{"formula": "TiAlCsO4(320) surface", "sg": "#33", "xc": "ML-r²SCAN", "ionization energy [eV]": 5.61}
{"formula": "Al3Sr3Si2SbO14(10-10) surface", "sg": "#150", "xc": "ML-r²SCAN", "ionization energy [eV]": 6.09}
{"formula": "ordered In0.25Al0.75P(112) surface", "sg": "#121", "xc": "ML-r²SCAN", "ionization energy [eV]": 5.83}
{"formula": "LiGeSbSe3(111) surface", "sg": "#1", "xc": "ML-r2SCAN+rVV10", "ionization energy [eV]": 4.92}
{"formula": "NdTeN3(100) surface", "sg": "#33", "xc": "ML-r²SCAN", "remark": "4f levels left out", "ionization energy [eV]": 5.03}
{"formula": "Cs2GeCl4", "sg": "Cccm", "case": "(151) surface", "xc": "ML-r2SCAN+rVV10", "ionization energy [eV]": 5.18}
{"formula": "HgZnSbI", "sg": "Pmma", "case": "(001) surface", "xc": "ML-r2SCAN+rVV10", "ionization energy [eV]": 5.41}
{"formula": "VTa2F12(012) surface", "sg": "#2", "xc": "ML-r2SCAN+U+rVV10", "ionization energy [eV]": 5.91}
{"formula": "tetragonal spinel V2CoO4(110) surface", "xc": "ML-r²SCAN", "ionization energy [eV]": 4.02}
{"formula": "ZnSe(100) surface", "sg": "#62", "xc": "ML-r2SCAN+rVV10", "ionization energy [eV]": 5.96}
{"formula": "V2BaO6(100) surface", "sg": "#14", "xc": "ML-r2SCAN+rVV10", "ionization energy [eV]": 6.99}
{"formula": "SiICl2(001) surface", "sg": "#2", "xc": "ML-r²SCAN", "ionization energy [eV]": 6.97}
{"formula": "HfAlF7(101) surface", "sg": "#62", "xc": "ML-r²SCAN", "ionization energy [eV]": 10.06}
{"formula": "LiBNH5(011) surface", "sg": "#61", "xc": "ML-r²SCAN", "ionization energy [eV]": 5.65}
{"formula": "SrNdMgTaO6", "sg": "Pc", "case": "(010) surface", "xc": "ML-r2SCAN+rVV10", "remark": "4f levels left out", "ionization energy [eV]": 6.14}
{"formula": "SnCdAg2Te4(103) surface", "sg": "#121", "xc": "ML-r2SCAN+rVV10", "ionization energy [eV]": 5.24}